## Zr (space group P6/mmm), dilute solid solution of tellurium
ML-DFT-r2SCAN results
impurity solution energy relative to its pure element: -1.2 eV

## KAuO2 (010) [Pmmm] on top of WS2 (0001) [P63/mmc]
ML-r2SCAN+rVV10 with HSE06 band edges results
valence band discontinuity ΔEv (positive if higher in KAuO2): 0.3 eV

## (100)-oriented OSc2Sn surface (space group Cmcm)
ML-DFT-r2SCAN results
work function Φ: 3.2 eV

## BK3Sb2 (space group C2/c), Be substituting for B
ML-DFT-HSE06 results
remark: further charges may be stable
trap level Et − Ev (1-/0): 0.7 eV

## Ar (111) [Fm-3m]/ScAuSn (110) [F-43m], fit 2
ML-r2SCAN+rVV10 results
remark: this method failed a lab check
separation work: 0.2 J/m2

## Br2CsRe3Se4 (space group P21/c)
ML-r2SCAN+rVV10 results
formation enthalpy: -0.8 eV/atom

## Na2Co3AgSe5 (space group Pnnm)
ML-DFT-r2SCAN results
effective mass of holes: 2.1 m₀

## FeNi3 (111) [Pm-3m]/PrB6 (111) [Pm-3m]
ML-r2SCAN+rVV10 results
remark: this method failed a lab check
separation work: 3.1 J/m2